Estimated by a model fitted to DFT

| formula | system | theory | result |
|---|---|---|---|
| m-HfO2 | S_O-K_i complex | surrogate HSE06 | charge-conserving binding energy for S_O(+6) + K_i(+1) → S_O–K_i(+7) -1.09 eV |
| In0.5Ga0.5As, with In and Ga in alternate (001) planes (the real alloy is mostly random) | nearest-neighbor pair of Sc at a Ga site and Sc replacing a Ga atom | ML-predicted HSE06 | binding energy (positive if they attract) (between neutral defects) -0.03 eV |